ML-r²SCAN predicts that the (001) surface of AgCd2GaS4 (I-42m) has a surface energy of 0.57 J/m2. ML-HSE predicts that a barium self-interstitial (Baᵢ) in brownmillerite barium indium oxide (remark: further charges may be stable) has a transition level above valence band (+1/0) of 2.17 eV.